# Properties predicted by machine learning for materials that may not exist (not first-principles results)

We ran ML-HSE on the (0001) surface of YHPo (space group P-6m2) (from the bulk band edges) and found that its E_vac − E_VBM is 5.14 eV.
When a (01-2)-oriented C10H16O5 surface (space group P-1) (from the bulk band edges) is calculated with ML-r2SCAN+rVV10, the E_vac − E_VBM is 6.08 eV.
When a (111)-oriented Ba3O5Sn surface (space group C2) (from the bulk band edges) is calculated with ML-r²SCAN, the E_vac − E_VBM is 3.75 eV.
When a (10-11)-oriented C6K4O12Ru surface (space group R-3) (from the bulk band edges) is calculated with ML-r²SCAN, the E_vac − E_VBM is 4.90 eV.
We ran ML-r²SCAN on a (101)-oriented Ca2O3Sr surface (space group Cmmm) (from the bulk band edges) and found that its E_vac − E_VBM is 4.03 eV.
We ran ML-r²SCAN on a (010)-oriented Cu2FHgS3Si surface (space group Cm) (from the bulk band edges) and found that its E_vac − E_VBM is 5.68 eV.
When a (010)-oriented B2BaO8Si2 surface (space group P-1) (from the bulk band edges) is calculated with ML-HSE, the E_vac − E_VBM is 7.54 eV.
We ran ML-HSE on the (031) surface of MgBiF5 (space group C2221) (from the bulk band edges) and found that its E_vac − E_VBM is 9.15 eV.
We ran ML-r²SCAN on a (100)-oriented ordered ZnGeAs0.5P1.5 surface (space group C2) (from the bulk band edges) and found that its E_vac − E_VBM is 5.41 eV.
We ran ML-HSE on a (100) slab of zinc gallate (ZnGa2O4) (space group I-4) (from the bulk band edges) and found that its E_vac − E_VBM is 9.20 eV.
We ran ML-HSE on a (0001)-oriented HoO6Ta3 surface (space group P6_322) (from the bulk band edges) (remark: 4f levels left out) and found that its E_vac − E_VBM is 2.81 eV.
When a (231)-oriented Cs2Mn3S4 surface (space group Ibam) (from the bulk band edges) is calculated with ML-HSE, the E_vac − E_VBM is 5.04 eV.
When a (001)-oriented AsBiS4 surface (space group P2_1/c) (from the bulk band edges) is calculated with ML-HSE, the E_vac − E_VBM is 6.89 eV.
We ran ML-HSE on the (11-20) surface of MgAl4N4 (space group R-3m) (from the bulk band edges) and found that its E_vac − E_VBM is 4.27 eV.
We ran ML-r²SCAN on a (110)-oriented Dy2NbO7Sc surface (space group Imma) (from the bulk band edges) (remark: 4f levels left out) and found that its E_vac − E_VBM is 6.33 eV.
When a (021)-oriented BaO5SiSn surface (space group C2/c) (from the bulk band edges) is calculated with ML-HSE, the E_vac − E_VBM is 7.18 eV.
When a (110)-oriented O6RuSbZn surface (space group P4_2nm) (from the bulk band edges) is calculated with ML-HSE, the E_vac − E_VBM is 8.19 eV.
We ran ML-HSE on a (010)-oriented Al3AsSe3 surface (space group Cm) (from the bulk band edges) and found that its E_vac − E_VBM is 5.88 eV.
We ran ML-HSE on a (010)-oriented Ba2MnS5Zr surface (space group Cmc2_1) (from the bulk band edges) and found that its E_vac − E_VBM is 6.53 eV.
When a (001)-oriented AsFeOY surface (space group P4_2/mmc) (from the bulk band edges) is calculated with ML-r²SCAN, the E_vac − E_VBM is 4.60 eV.
We ran ML-HSE on a (001)-oriented ClHfLaO4 surface (space group C2/m) (from the bulk band edges) and found that its E_vac − E_VBM is 8.67 eV.
When a (110)-oriented Cl4RuY4 surface (space group C2/c) (from the bulk band edges) is calculated with ML-HSE, the E_vac − E_VBM is 3.71 eV.
When a (010)-oriented CaO2Pb surface (space group Pmmn) (from the bulk band edges) is calculated with ML-r²SCAN, the E_vac − E_VBM is 4.39 eV.
When a (010)-oriented F8La2Sr surface (space group Cm) (from the bulk band edges) is calculated with ML-r²SCAN, the E_vac − E_VBM is 8.43 eV.
We ran ML-HSE on a (11-20) slab of sodium arsenide (Na3As) (space group P6_3cm) (from the bulk band edges) and found that its E_vac − E_VBM is 2.91 eV.
We ran ML-r²SCAN on a (01-12)-oriented KLuO2 surface (space group R-3m) (from the bulk band edges) and found that its E_vac − E_VBM is 3.89 eV.
We ran ML-r2SCAN+rVV10 on a (10-14)-oriented As2Mg2S6 surface (space group R-3) (from the bulk band edges) and found that its E_vac − E_VBM is 6.49 eV.
When the (001) surface of Sr2Sc2O5 (space group Imm2) (from the bulk band edges) is calculated with ML-r²SCAN, the E_vac − E_VBM is 4.74 eV.
We ran ML-r²SCAN on a (010) slab of gadolinium vanadate (GdVO4) (space group Pbcn) (from the bulk band edges) and found that its E_vac − E_VBM is 7.90 eV.
We ran ML-HSE on a (001)-oriented CuIrO6Zn2 surface (space group P2_1/c) (from the bulk band edges) and found that its E_vac − E_VBM is 6.25 eV.
When a (010)-oriented BiGa2PSe3 surface (space group Cm) (from the bulk band edges) is calculated with ML-HSE, the E_vac − E_VBM is 5.56 eV.
We ran ML-HSE on a (010)-oriented ClNbO3Zn surface (space group C2/m) (from the bulk band edges) and found that its E_vac − E_VBM is 8.52 eV.